Approximate values: calculated results with some random noise added.

Approximate DFT-HSE06 complex binding energy (positive if bound) for C(O)′′ + C(O)^•• ⇌ (C(O)-C(O))^× for C(O)-C(O) in HZO (HfZrO4) (#7, ordered alloy structure) (remark: a level of C_O–C_O may be missing): about 5.09 eV.
Approximate DFT-HSE06 | Sr(Hf)-Zr(Hf) in monoclinic hafnia | complex binding energy (positive if bound) for EF at midgap | -0.1 eV
For Mg on Ga's site next to Sn on Ga's site in β-Ga2O3 (C2/m), the approximate DFT-HSE06 complex binding energy (positive if bound) for Mg(Ga)^× + Sn(Ga)^• ⇌ (Mg(Ga)-Sn(Ga))^• is 0.04 eV.
Approximate PBE0 | C(Al)-V(Al) in corundum (aluminum oxide) (remark: the host may rearrange around v_Al(+1); v_Al can rearrange into a lower defect) | complex binding energy (positive if bound) for C(Al)^• + V(Al)^• ⇌ (C(Al)-V(Al))^•• | about 1.37 eV
The approximate DFT-r2SCAN functional places the complex binding energy (positive if bound) for P(Si)^• + V(C)^• ⇌ (P(Si)-V(C))^•• for P(Si)-V(C) in 4H-silicon carbide (#186) at 0.5 eV.
For Cl(S)-Mo(W) in 2H-tungsten disulphide (#194), the approximate DFT-HSE06 complex binding energy (positive if bound) for Cl(S)^× + Mo(W)^× ⇌ (Cl(S)-Mo(W))^× is about 0.17 eV.
Density functional theory with approximate DFT-HSE06 puts the complex binding energy (positive if bound) for La(Zr)′ + Sc(Zr)′ ⇌ (La(Zr)-Sc(Zr))′′ for La(Zr)-Sc(Zr) in monoclinic zirconium dioxide at 0.04 eV.
Approximate DFT-HSE06 puts the complex binding energy (positive if bound) for N(O)′ + H(i)^• ⇌ (N(O)-H(i))^× for N on O's site next to interstitial H in anatase TiO2 (I41/amd) at about 0.9 eV.
The short answer is that the approximate DFT-HSE06 complex binding energy (positive if bound) for EF at midgap for Si(As)-Sn(Ga) in zinc-blende gallium(III) arsenide (#216) is 0.46 eV.
Q: What is the approximate DFT-HSE06 complex binding energy (positive if bound) for EF at the CBM for Si(Hf)-Y(Hf) in zircon-type hafnium orthosilicate? A: about -0.33 eV.
